Surrogate-model predictions

With ML-HSE06, we obtain for F on O's site next to Re on Zr's site in zircon-type ZrSiO4 a binding energy (positive if they attract) (F_O(-1) + Re_Zr(-2) → F_O–Re_Zr(-3)) of 0.51 eV.
Calculations on the Li_Zn-Ti_Zn complex in crystalline InGaZnO4, with Ga and Zn ordered in rows with estimated HSE06 yield a binding energy (positive if they attract) (between neutral defects) of 3.26 eV.
With surrogate HSE06, we obtain for a nickel interstitial beside cadmium at a carbon site in 3C-SiC a E_B (neutral) of 1.49 eV.
With ML-HSE06, we obtain for Ti on W's site next to a vacancy of W in 2H-WSe2 a Fermi-level-dependent binding energy at the valence band's top of 0.89 eV.
With ML-estimated HSE06, we obtain for Si on the In sublattice with one Ca atom in place of a host In atom as its nearest neighbour in zinc-blende InP (F-43m) a binding energy, neutral complex from neutral partners of 1.76 eV.
Calculations on the nearest-neighbour pair of W substituting for In and a single Hf atom replacing In in bixbyite In2O3 with estimated HSE06 yield a fixed-charge binding energy (q = +4) of -0.91 eV.
Calculations on niobium at a hafnium site paired with zirconium on the hafnium site in monoclinic HfO2 with estimated HSE06 (remark: shallow levels aren't counted) yield a 0/-1 level below the conduction band minimum of 1.19 eV.
Calculations on the Co_i defect paired with the Ca_Al substitutional defect at nearest-neighbour distance in θ-Al2O3 with ML-HSE06 (remark: shallow levels aren't counted) yield a ε(0/-1) − E_V of 5.92 eV.